Estimates for ideal, clean interfaces

ML-estimated r2SCAN+rVV10 predicts that Pm-3m ZrIr3(110) on I4/mmm VNi3(001) has a work of interfacial separation of 5.5 J m-2.
ML-estimated r2SCAN+rVV10 gives ferric oxide (0001) with a lead(100) overlayer (remark: this method failed a lab check: work of separation) a work of interfacial separation of 1.2 J m-2.
ML-estimated r2SCAN+rVV10 predicts that the titanium disilicide (111) (C54 type)–titanium aluminide (101) interface (remark: this method has passed no lab check, and failed one on pairs that react) has a work of separation (WoS) of 3 J m-2.
ML-estimated r2SCAN+rVV10 gives Pnma PdGe(101) on Fd-3m HfMo2(111) a work of interfacial separation of 4 J m-2.
ML-estimated r2SCAN+rVV10 predicts that P6/mmm NbAu2(10-11) on I-4 Zr3Te(110) has a work of interfacial separation of 3.7 J m-2.
ML-estimated r2SCAN+rVV10 predicts that Cmcm MgTi2O5(001) on P21/c HfO2(10-1) has a work of interfacial separation of 1.7 J m-2.
ML-estimated r2SCAN+rVV10 gives zinc gallium selenide (100) with a germanium monosulfide (001) overlayer a work of interfacial separation of 0.3 J m-2.
ML-estimated r2SCAN+rVV10 gives TmTl(110) with an Y$_{3}$Ge$_{5}$(001) overlayer a work of interfacial separation of 1.8 J m-2.
ML-estimated r2SCAN+rVV10 predicts that Imma MgB7(010) on Pm-3m RbGeI3(110) has a work of interfacial separation of 1.4 J m-2.
ML-estimated r2SCAN+rVV10 gives potassium nitrate (11-20) with a β-MoTe$_{2}$(001) overlayer (remark: this method failed a lab check: work of separation) a work of interfacial separation of 0.2 J m-2.
ML-estimated r2SCAN+rVV10 predicts that the MnP-type platinum silicide (210)–nickel(111) interface (remark: this method has passed no lab check, and failed one on pairs that react) has a work of separation (WoS) of 3 J m-2.
ML-estimated r2SCAN+rVV10 gives SrPd$_{2}$(100) with a niobium(110) overlayer a work of interfacial separation of 3.2 J m-2.
ML-estimated r2SCAN+rVV10 predicts that I4/m Ti5Se4(110) on F-43m GaAs(110) (remark: this method failed a lab check: work of separation) has a work of interfacial separation of 0.6 J m-2.
ML-estimated r2SCAN+rVV10 predicts that I4/mmm La2BiO2(103) on I4/mmm In(001) has a work of interfacial separation of 0.8 J m-2.
ML-estimated r2SCAN+rVV10 predicts that P4/mmm FePt(100) on I-42d CuGaSe2(110) (remark: this method failed a lab check: work of separation) has a work of interfacial separation of 1.7 J m-2.
ML-estimated r2SCAN+rVV10 predicts that t-ZrO$_{2}$(100) with a Ti$_{3}$AlN(110) overlayer (remark: this method failed a lab check: work of separation) has a work of interfacial separation of 2.7 J m-2.
ML-estimated r2SCAN+rVV10 predicts that SrCu$_{2}$O$_{2}$(100) with a hexagonal yttrium disilicide (10-11) overlayer (remark: this method failed a lab check: work of separation) has a work of interfacial separation of 1.1 J m-2.
ML-estimated r2SCAN+rVV10 predicts that Pm-3m TiIr3(100) on C2/m NbSb2(10-1) has a work of interfacial separation of 2.9 J m-2.
ML-estimated r2SCAN+rVV10 predicts that P-42m AgIn5Se8(001) on Fm-3m NiO(100) has a work of interfacial separation of 0.8 J m-2.
ML-estimated r2SCAN+rVV10 gives barium stannate (100) with an YbIn(100) overlayer (remark: this method failed a lab check: work of separation) a work of interfacial separation of 3 J m-2.
ML-estimated r2SCAN+rVV10 predicts that AlGaN$_{2}$(110) [wurtzite (10-10)] with a Cu$_{6}$Sn$_{5}$(001) overlayer (remark: this method failed a lab check: work of separation) has a work of interfacial separation of 1.5 J m-2.
ML-estimated r2SCAN+rVV10 predicts that sodium magnesium fluoride (001) with a Si$_{3}$Ge(112) [diamond structure (110)] overlayer has a work of interfacial separation of 0.9 J m-2.
ML-estimated r2SCAN+rVV10 predicts that BaCu$_{2}$O$_{2}$(001) with a BaMoO$_{3}$(100) overlayer (remark: this method failed a lab check: work of separation) has a work of interfacial separation of 2.5 J m-2.
ML-estimated r2SCAN+rVV10 predicts that indium monosulfide (010) with an indium phosphide (110) overlayer has a work of interfacial separation of 1 J m-2.